Values estimated by a neural network (not simulated directly)

With ML-r²SCAN, we obtain for a largely disordered Mo gate electrode on amorphous ZrO2 (remark: a learned potential made the glass) a unrelaxed work of separation of 2.67 J/m².

Calculations on the (Cr_Sn + Sn_Cr) defect complex in CrSnSe3 (chromium tin selenide) in R-3 (charge: 0) with ML-r2SCAN+rVV10 yield an energy to exchange two nearby atoms of 1.48 eV.

With ML-r²SCAN, we obtain for ZrBaN (zirconium barium nitride) in Pmmn a resistivity at 300 K of 39.9 μΩ cm.

Calculations on Hf3Mg6Ga4Pd7 in Pmma with ML-LDA yield a shear modulus of 47.9 GPa.